Estimated by a model fitted to DFT

[estimated r2SCAN+rVV10] PrN(100) grown on Ho2O2Se(01-11): ideal work of separation = 1.22 J/m²
[estimated r2SCAN+rVV10] Pm-3m MgPd(110) on P-6m2 WC(11-20): ideal work of separation = 2.91 J/m²
[estimated r2SCAN+rVV10] Fe(110)/Mo-ended SrMoO3(001) (remark: this method has passed no lab check, and failed one on pairs that react): ideal work of separation = 2.85 J/m²
[estimated r2SCAN+rVV10] Fm-3m Co2FeGa(100) on P-4m2 InGaP2(100) [zincblende (110)] (remark: this method failed a lab check: work of separation): ideal work of separation = 2.59 J/m²
[estimated r2SCAN+rVV10] AuSn4(001) grown on SrAg5(0001): ideal work of separation = 1.46 J/m²
[estimated r2SCAN+rVV10] HoRh(110) grown on Ag2SiS3(001) (remark: this method failed a lab check: work of separation): ideal work of separation = 1.86 J/m²
[estimated r2SCAN+rVV10] Pnnm Zr2Se(100) on Pm-3m LaZn(110): ideal work of separation = 1.65 J/m²
[estimated r2SCAN+rVV10] IrSi(011) grown on FePt(101): ideal work of separation = 3.04 J/m²
[estimated r2SCAN+rVV10] TaC(100) grown on TaRuSb(100) (remark: this method failed a lab check: work of separation): ideal work of separation = 2.17 J/m²
[estimated r2SCAN+rVV10] ThSe(100) grown on RbLaS2(10-14) (remark: this method failed a lab check: work of separation): ideal work of separation = 0.45 J/m²
[estimated r2SCAN+rVV10] TiN(001)/NaF(110) (remark: this method failed a lab check: a work of adhesion's change between two substrates): ideal work of separation = 0.72 J/m²
[estimated r2SCAN+rVV10] P3112 V6C5(0001) on P-3m1 Sm2O2S(0001) (remark: this method failed a lab check: work of separation): ideal work of separation = 2.29 J/m²
[estimated r2SCAN+rVV10] Ru(0001)/BaWO4(101) (remark: this method failed a lab check: a work of adhesion's change between two substrates): ideal work of separation = 0.73 J/m²
[estimated r2SCAN+rVV10] CuAu3(100) grown on Nb(111): ideal work of separation = 3.99 J/m²
[estimated r2SCAN+rVV10] RuB2(100) grown on Ge2As2Te5(0001) (remark: this method failed a lab check: work of separation): ideal work of separation = 1.07 J/m²
[estimated r2SCAN+rVV10] Sc2Si2O7(010) grown on TiO2(101) (P42/mnm): ideal work of separation = 1.14 J/m²
[estimated r2SCAN+rVV10] HfGeTe4(010) grown on LaRhO3(100): ideal work of separation = 0.72 J/m²
[estimated r2SCAN+rVV10] Pt(111)/HfGeO4(001) (remark: this method failed a lab check: a work of adhesion's change between two substrates): ideal work of separation = 1.06 J/m²
[estimated r2SCAN+rVV10] R-3m Y2C(10-14) on P63/mmc Nb2AlC(0001): ideal work of separation = 2.95 J/m²
[estimated r2SCAN+rVV10] LaInO3(100) grown on BaZrO3(110): ideal work of separation = 2.75 J/m²
[estimated r2SCAN+rVV10] CsF(110) grown on BaBiO3(111): ideal work of separation = 0.89 J/m²
[estimated r2SCAN+rVV10] I41md TaAs(101) on P21/m NbSe3(001): ideal work of separation = 1.39 J/m²
[estimated r2SCAN+rVV10] I4/mmm In(001) on Pa-3 PdAs2(100): ideal work of separation = 1.41 J/m²
[estimated r2SCAN+rVV10] Ti6Ge5(011) grown on Ta2C(0001): ideal work of separation = 3.83 J/m²